ML estimates

ML-DFT (r2SCAN) run on Zn3Si4B11P5 [#14] finished: static permittivity = 15
ML-r2SCAN+rVV10 with HSE06 band edges run on P213 ZrOS(110) on I-4 Cu2ZnSnS4(001) finished: valence offset (film less substrate) = -1.6 eV
ML-hybrid DFT (HSE06) run on NiSb2F12 [#2], interstitial F (remark: further charges may be stable) finished: transition level above valence band (0/-1) = 2.7 eV
ML-r2SCAN+rVV10 with HSE06 band edges run on Cu2MnSiTe4 [#121], vacancy on the Mn sublattice (remark: further charges may be stable) finished: transition level above valence band (0/-1) = 0.1 eV